At the ML-r2SCAN level, non-crystalline Al₀.₅₅Si₀.₄₅O₁.₅₇N₀.₁ (remark: a learned potential made the glass) shows a per-atom formation energy of -2.9 eV atom⁻¹.
According to ML-r2SCAN+rVV10 with HSE06 band edges, indium(101)/berlinite-type gallium phosphate (011̄2) has a barrier height Φ_Bn of 2.3 eV.